Estimated by a model fitted to DFT

At the ML-DFT-r2SCAN level, the sodium–vacancy pair moving on the carbon sublattice in 4H-SiC (1+ charge state) shows a migration barrier of 4.06 eV.
At the estimated DFT-r2SCAN level, fluorine interstitial migration in anatase TiO2 (1- charge state) shows a migration barrier of 0.6 eV.
According to ML-DFT-r2SCAN, vanadium migration by the interstitial mechanism in Y2O3 (Ia-3) (bixbyite, charge +5) has a migration barrier of 1.78 eV.
At the surrogate DFT-r2SCAN level, arsenic interstitial migration in bixbyite In2O3 (1- charge state) shows a migration barrier of 1.38 eV.
According to surrogate DFT-r2SCAN, Si migration by the interstitial mechanism in ZnTe (F-43m) (zinc-blende, charge +2) has a migration barrier of 0.68 eV.
At the estimated DFT-r2SCAN level, the hafnium–vacancy pair moving on the gallium sublattice in Ga1 Sb1 (neutral charge state) shows a migration barrier of 1.81 eV.
At the surrogate DFT-r2SCAN level, Ga migration by the vacancy mechanism in TiN (Fm-3m) (rock-salt, on N's site, paired with a vacancy of N) shows a migration barrier of 3.57 eV.
At the ML-estimated DFT-r2SCAN level, the tantalum–vacancy pair moving on the beryllium sublattice in wurtzite BeO (neutral charge state) shows a migration barrier of 2.56 eV.
At the surrogate DFT-HSE06 level, Ar migration by the interstitial mechanism in Cu2O (Pn-3m) (cuprite, charge 0) shows a migration barrier of 0.26 eV.
According to surrogate DFT-r2SCAN, the germanium–vacancy pair moving on the zinc sublattice in zincblende ZnS (2- charge state) has a migration barrier of 1.59 eV.
According to ML-DFT-r2SCAN, gold interstitial migration in rhombohedral YOF (1+ charge state) has a migration barrier of 1.31 eV.
At the ML-predicted DFT-r2SCAN level, palladium interstitial migration in Ga1 P1 (neutral charge state) shows a migration barrier of 0.47 eV.
According to surrogate DFT-HSE06, Ta migration by the vacancy mechanism in ZrO2 (P42/nmc) (tetragonal, on Zr's site, paired with a vacancy of Zr, charge -3) has a migration barrier of 3.66 eV.
At the estimated DFT-HSE06 level, iodine interstitial migration in garnet Y3Al5O12 (1+ charge state) shows a migration barrier of 1.09 eV.
According to surrogate DFT-r2SCAN, Pt migration by the interstitial mechanism in ZnSe (F-43m) (zinc-blende, charge +2) has a migration barrier of 0.75 eV.
At the ML-estimated DFT-r2SCAN level, the scandium–vacancy pair moving on the cadmium sublattice in Cd1 Te1 (1- charge state) shows a migration barrier of 1.21 eV.
According to ML-DFT-r2SCAN, the phosphorus–vacancy pair moving on the oxygen sublattice in β-Ga2O3 (1- charge state) has a migration barrier of 3.78 eV.
At the ML-DFT-r2SCAN level, S migration by the vacancy mechanism in HfSiO4 (I41/amd) (zircon-type, on O's site, paired with a vacancy of O, charge -2) shows a migration barrier of 4.36 eV.
According to ML-estimated DFT-r2SCAN, hafnium interstitial migration in fluorite-type CaF2 (2+ charge state) has a migration barrier of 2.07 eV.
According to surrogate DFT-r2SCAN, the scandium–vacancy pair moving on the silver sublattice in Ag has a migration barrier of 0.61 eV.
At the ML-estimated DFT-r2SCAN level, Mn migration by the interstitial mechanism in GeO2 (P3121) (α-quartz, charge +1) shows a migration barrier of 0.3 eV.
According to ML-DFT-r2SCAN, fluorine interstitial migration in Ga1 N1 (1+ charge state) has a migration barrier of 1.82 eV.
At the ML-DFT-r2SCAN level, the lanthanum–vacancy pair moving on the scandium sublattice in bixbyite Sc2O3 (3- charge state) shows a migration barrier of 2.78 eV.
At the surrogate DFT-HSE06 level, the gallium–vacancy pair moving on the phosphorus sublattice in In1 P1 (1+ charge state) shows a migration barrier of 2.25 eV.